| Crystal | Space group | Case | Theory | Remark | Result |
|---|---|---|---|---|---|
| CaLa5Al3 | P4/mnc | - | ML-r²SCAN | - | B0 38.2 GPa |
| ZnGe2SeS5 | P3 | S vacancy (V_{S}) diffusion, ion charge: -2, path: the easiest | ML-r2SCAN+rVV10 on a learned potential's paths | - | activation energy for migration 0.88 eV |
| Mo | Pm-3n | dilute Zr solute | ML-r²SCAN | - | heat of solution ΔH_sol from the pure element 0.20 eV |
| KNaSe2O7 | P-1 | native K interstitial, defect formation energy minimized over growth conditions | ML-r2SCAN with HSE06 band edges | further charges may be stable | E_form (EF at midgap) 1.13 eV |
| anti-bixbyite Mg3P2 | - | C-for-P substitution | ML-HSE | further charges may be stable | (0/-) defect level above the top of the valence band 0.51 eV |
| (010)-oriented GaSiN surface | Imm2 | - | an ML model of the study of adsorption in HSE06+D4 (starting from r2SCAN's structures) | - | adsorption energy ΔE_S calculated with HSE06+D4 -0.64 eV |
| BiOCl(001) covered by Li(110) | - | - | ML-r2SCAN+rVV10 with HSE06 band edges | - | ΦBn -0.20 eV |
| In0.5625Ga0.4375As/Hg0.375Zn0.625S on GaAs(110) | - | - | ML-HSE06 + SOC | this method failed a lab check | band offset CBM(second layer) − CBM(first layer) -0.21 eV |
| Li10Sr4O9 | P42/nmc | - | ML-HSE | - | predicted band gap 5.38 eV |
| CrSe(PSe4) | Pnma | - | ML-r2SCAN+U and HSE06 | - | εs 9.1 |
| CaAg2Au4 | I4/mmm | - | ML-r²SCAN | - | plasma energy ħω_p 5.50 eV |
| Li9La2Mg7VAs21 | P21/m | (100) surface | ML-r²SCAN | - | γ_surf 0.53 J/m^2 |
| (111)-oriented Sr4CuGa3 surface | Pmm2 | - | ML-r²SCAN | - | γ_surf 0.58 J/m^2 |
| Li3Ni3Se8 | R-3m | - | ML-r²SCAN | - | B0 51.4 GPa |
| (001)-oriented Fe2Pd6Ge surface | Fmmm | - | ML-r²SCAN | - | γ_surf 1.48 J/m^2 |
| a-Hf0.7Ga0.3O1.35N0.34–Si interface | - | - | ML-r2SCAN with hybrid band edges | a learned potential made the glass; this method failed a lab check | CBO (insulator relative to the semiconductor) 1.01 eV |
| CdSr3(SeH)Se3Cl | P21/m | - | ML-HSE06+D3 | - | E_form -1.72 eV/atom |
| BeO(10−10) covered by V(110) | - | - | ML-r2SCAN+rVV10 with HSE06 band edges | - | ΦBn 4.79 eV |
| a-(Al0.68La0.32)2O3 | - | - | ML-r2SCAN with HSE06's shift | a learned potential made the glass; this method failed a lab check | predicted band gap energy by the Tauc method 5.99 eV |
| CaZrO3/K0.5Na0.5NbO3 on Ca0.5Pb0.5HfO3(001) | - | - | an ML model of a dielectric-dependent hybrid + SOC | this method failed a lab check | band offset VBM(first layer) − VBM(second layer) -0.64 eV |
| Zr2ScC3 | R-3m | neutral C vacancy, at the C-rich extreme | ML-r²SCAN | - | formation energy E_f -0.22 eV |
| MoNi3–Si(100) interface | - | - | ML-r²SCAN | - | interfacial energy -0.30 J/m^2 |
| BaMg3Si3Ag2O11 | P-1 | - | ML-r²SCAN | - | clamped-ion dielectric permittivity ε(∞) 3.05 |
| stack with a mixed oxide of beryllium (50%) and strontium (50%) between amorphous SiO2 and amorphous HfO2 at a coverage of 10.9×10¹⁴ cations/cm² | - | - | ML-r²SCAN | a learned potential made the glass; this method failed a lab check; the HfO2 is largely crystalline | Vt shift -0.661 V |